Surrogate-model predictions for real and hypothetical materials

We ran an ML model of the study of a defect (r2SCAN+rVV10, against HSE06's band edges) on Naᵢ in ZnBi₂F₁₂ in R-3 (remark: further charges may be stable) and found that its defect's formation energy in mid-gap, under the growth that favours it is -0.56 eV.
When Clᵢ in chlorate of potash in P2₁/m (in the growth that favours it most) is calculated with ML-r2SCAN with HSE06 band edges (remark: further charges may be stable), the formation energy with Fermi level in mid gap is 3.07 eV.
When O_N in aluminum nitride in Fm-3m (in the growth that favours it most) is calculated with ML-r2SCAN with HSE06 band edges (remark: further charges may be stable), the formation energy with Fermi level in mid gap is 0.68 eV.
When Te_N in beta-Al₂Ca₃N₄ (in the growth that favours it most) is calculated with ML-r2SCAN with HSE06 band edges (remark: further charges may be stable), the formation energy with Fermi level in mid gap is 3.74 eV.
We ran an ML model of the study of a defect (r2SCAN+rVV10, against HSE06's band edges) on Cl_Se in Sc₃Cu₂KSe₆ in C2/m (remark: further charges may be stable) and found that its defect's formation energy in mid-gap, under the growth that favours it is 0.88 eV.
When Na_Hg in ZnHgAs₄ in P1 (in the growth that favours it most) is calculated with ML-r2SCAN with HSE06 band edges (remark: further charges may be stable), the formation energy with Fermi level in mid gap is 0.67 eV.
We ran ML-r2SCAN with HSE06 band edges on Hᵢ in Ca₂Se₃O₈ in P-1 (in the growth that favours it most) (remark: further charges may be stable) and found that its formation energy with Fermi level in mid gap is 0.91 eV.
We ran ML-r2SCAN with HSE06 band edges on Ga_Ge in SnZn₂GeP₄ in I-4 (in the growth that favours it most) (remark: further charges may be stable) and found that its formation energy with Fermi level in mid gap is -0.15 eV.
We ran ML-r2SCAN with HSE06 band edges on Si_Rh in RhSi₂P₃ in Cc (in the growth that favours it most) (remark: further charges may be stable) and found that its formation energy with Fermi level in mid gap is 1.68 eV.
When N_O in sodium metavanadate in P-1 (in the growth that favours it most) is calculated with ML-r2SCAN with HSE06 band edges (remark: further charges may be stable), the formation energy with Fermi level in mid gap is 3.40 eV.
When Pdᵢ in BVO in P-1 is calculated with an ML model of the study of a defect (r2SCAN, against HSE06's band edges) (remark: further charges may be stable), the defect's formation energy in mid-gap, under the growth that favours it is 1.66 eV.
When Vac_C in PtNa₂C₂ in P-3m1 (in the growth that favours it most) is calculated with ML-r2SCAN with HSE06 band edges (remark: further charges may be stable), the formation energy with Fermi level in mid gap is 2.22 eV.
When Vac_Sb in Sr₂SbF in Fd-3m (in the growth that favours it most) is calculated with ML-r2SCAN with HSE06 band edges (remark: further charges may be stable), the formation energy with Fermi level in mid gap is 0.57 eV.
When Vac_Ag in Al₃AgAs₂S₂ in P-4m2 (in the growth that favours it most) is calculated with ML-r2SCAN+rVV10 with HSE06 band edges (remark: further charges may be stable), the formation energy with Fermi level in mid gap is 0.10 eV.
We ran ML-r2SCAN with HSE06 band edges on O_Te in Zn₈TeSe₇ in F-43m (in the growth that favours it most) (remark: further charges may be stable) and found that its formation energy with Fermi level in mid gap is 0.77 eV.
When Se_P in Zn₂MnP₂ in P-4m2 (in the growth that favours it most) is calculated with ML-r2SCAN+rVV10 with HSE06 band edges (remark: further charges may be stable), the formation energy with Fermi level in mid gap is 0.83 eV.
When Fᵢ in BaCd₃O₄ in Pm-3m is calculated with an ML model of the study of a defect (r2SCAN, against HSE06's band edges) (remark: further charges may be stable), the defect's formation energy in mid-gap, under the growth that favours it is 1.64 eV.
We ran ML-r2SCAN+rVV10 with HSE06 band edges on Cu_Al in Cu₂FeAl₉Te₆As₆ in C2/m (in the growth that favours it most) (remark: further charges may be stable) and found that its formation energy with Fermi level in mid gap is 0.64 eV.
When O_As in Nb₃S₂As₅ in I-43m (in the growth that favours it most) is calculated with ML-r2SCAN with HSE06 band edges (remark: further charges may be stable), the formation energy with Fermi level in mid gap is 2.66 eV.
We ran ML-r2SCAN+rVV10 with HSE06 band edges on Sb on W's site in WO(P2O7) in C2/m (in the growth that favours it most) (remark: further charges may be stable) and found that its formation energy with Fermi level in mid gap is 1.88 eV.
When F_S in Ag₃PS₃ in R3c (in the growth that favours it most) is calculated with ML-r2SCAN with HSE06 band edges (remark: further charges may be stable), the formation energy with Fermi level in mid gap is 1.32 eV.
We ran ML-r2SCAN with HSE06 band edges on Ni on Ta's site in ScTaO4 in P2/c (in the growth that favours it most) (remark: further charges may be stable) and found that its formation energy with Fermi level in mid gap is 1.58 eV.
When Vac_Bi in Bi₄Ta₃Ba₈SbO₂₄ in P-1 (in the growth that favours it most) is calculated with ML-r2SCAN with HSE06 band edges (remark: further charges may be stable), the formation energy with Fermi level in mid gap is -0.60 eV.
We ran an ML model of the study of a defect (r2SCAN, against HSE06's band edges, with one trapped carrier's self-interaction removed) on Bi on Te's site in Ba3Te2O9 in P63/mmc (remark: further charges may be stable) and found that its defect's formation energy in mid-gap, under the growth that favours it is 2.02 eV.